Estimates, from a fitted model

# ML-estimated in-plane lattice constant [Å]; ML-estimated modulus of rigidity [GPa]; ML-estimated mean atomic volume [Å³]; ML-estimated modulus of elasticity [GPa]; ML-estimated incompressibility [GPa]
Li₀.₂₉₇Ag₀.₇₃₆Sb₀.₄₉₁As₀.₅₂Te₁.₉₅₆ (I-42d, #122) = 7.2 13 28 36 33.5
Lu₂B₅F₂₁ (P4₁2₁2, #92) = 7.0 16 13.6 36 18.0
Cr₀.₅₃Te₀.₄₇O₂ (P4₂/mnm, #136) = 4.58 100 10.9 250 169
GePtS (P2₁3, #198) = 5.53 79 16.8 200 171
Zr₅Ge₂.₉Ni₀.₁ (P6₃/mcm, #193) = 8.2 77 19.5 200 123
Al₂Si (I4/mcm, #140) = 6.5 35 17.2 90 80
Bi₂.₁₅Mn₀.₂₄Pb₀.₅₂₈Sn₀.₀₂₂Te₄ (R-3m, #166) = 4.39 19 33 48 36.2
R-3 SrSi(BO3)2 = 5.00 69 10.3 170 126
Pm-3n Sr8Ga3.54Si4Ge38.46 = 10.3 31 22 80 63
Ga₃ErSe (Pm-3m, #221) = 4.46 36 21 90 67
SnBi₃Ag (R3m, #160) = 5.91 11 29 31 46.1
BeNa₂H₄ (R-3, #148) = 7.0 16 11.4 38 22.2
SmCo₂SrO₅ (P4/mmm, #123) = 3.75 67 12.1 170 130
AlLu₃O (Pm-3m, #221) = 4.61 65 19.5 160 100
ZnBa₂Si₂Se₆O (P-42₁m, #113) = 10.2 19 27 48 42.0
Zn₂₀Co₂Yb (Fd-3m, #227) = 13.0 48 15.0 130 95
Fm-3m Tm2Ni21Ga6 = 7.2 72 12.3 200 165
MnRu₄GeB₂ (I4/mcm, #140) = 6.7 110 11.8 280 247
Mn₆YP₆ (P6/mmm, #191) = 5.64 90 13.8 220 116
GdCsO₂ (R-3m, #166) = 3.63 40 19.3 100 77
I4/mcm Ba(CaN)2 = 4.60 30 21 76 61
CdCs₄Cl₆ (R-3c, #167) = 12.6 7.4 35 19 14.3
P4/mmm YbAu2.23Ga8Si2.77 = 5.42 36 18.2 100 88
CdSi₂ZnAs₄ (I-4, #82) = 5.72 38 22 100 75
FeCuSeO (P6₃mc, #186) = 3.95 22 16.6 59 67
BaCo₁.₂₇Ni₀.₇₃Sb₂ (I4/mmm, #139) = 4.33 30 23 76 58
P6/mmm SmHoMg0.95Si2.95 = 5.64 64 20 150 82
CuSr₂FO₂ (R-3m, #166) = 4.15 25 18.6 66 65
Mn₃PN (P4/mmm, #123) = 3.92 90 11.2 220 139
RbSiS (P4/nmm, #129) = 6.9 14 29 34 23.7
Pb₂Pt₂Eu (P4/nmm, #129) = 4.94 23 23 63 86
Pm-3m Cs3HS = 5.35 7.2 38 18 12.5